Estimates, from a fitted model

Columns: ML-estimated refractive index; ML-estimated thermal conductivity [W/(m K)]; ML-estimated band gap [eV]; ML-estimated Debye temperature θ_D [K]; ML-estimated melting point [kelvins]
CaTiTeO6 is 1.97 4.67 3.4 470 1769
BaTl₂Te₄Se₂S₉ is 3.00 0.52 1.7 160 750
NaHf₂(PO₄)₃ is 1.64 3.24 6.4 460 1770
TlSr2HoCu2O7 is 2.46 2.47 1.5 360 1651
Ca₂.₉₆Sr₀.₀₄N₂ is 2.44 3.57 1.7 460 1708
CaLaGaAs₂O₉ is 1.80 2.04 4.8 420 1563
(NH4)2Cd2(SeO4)3 is 1.71 0.88 4.7 280 633
Cu₂SiO₄ is 2.02 5.4 2.6 480 1477
Pr₃AlWO₉ is 2.16 1.72 3.6 430 1942
Na₂MgH₈Cr₂O₁₂ is 1.74 2.01 2.9 400 708
Be2HfTe4 is 3.31 1.79 0.70 210 1430
Cs₃Tb₃In₃AgSe₁₁ is 2.43 0.58 2.1 160 1288
Ba₀.₈₇₂Sr₀.₁₃₅₂Ca₀.₉₈₃Bi₀.₀₁₁₈C₂O₆ is 1.66 1.55 5.8 370 1340
KAgSO4 is 1.61 1.06 4.7 270 903
Mn₃Ni₂O₈ is 2.58 5.3 1.5 560 1674
Mg0.08Zn0.92O is 1.93 15.3 3.4 430 1991
Mn₃O₆S is 1.73 2.55 4.7 430 1421
CuH₄Br₃N is 1.93 1.08 2.5 180 480
ICl₅ (iodine pentachloride) [C2/c] is 2.03 0.77 2.7 140 327
GaVS₄ is 2.60 2.93 1.7 250 1096
CsSn₃Eu₃H₂₂ is 2.08 1.71 2.4 230 564
Sc₀.₄₉Zr₀.₃F₃.₅₁ is 1.47 3.25 6.8 390 880
LiLuGe2O6 is 1.80 4.38 5.3 430 1673
K₂CaTa₂O₆.₃Se₀.₇ is 2.06 1.79 2.9 360 1556
MgBrF is 1.66 3.77 7.3 310 1129
KLuSe₂ is 2.32 2.95 3.3 230 1741
K₂Co₂(SO₄)₃ is 1.59 2.49 4.0 390 1037
Zn₁.₄₃Fe₁.₅₇As₂O₈ is 1.83 2.87 2.7 400 1293
CuPdAs₂O₇ [C2/c] is 1.91 4.95 2.6 300 1140
NaAlH₂GeO₅ is 1.58 2.98 5.7 480 1093
NaGaSe2 [I-42d] is 2.29 2.19 2.9 190 1036
Mg₃YAs₃ is 3.22 4.03 1.2 350 1681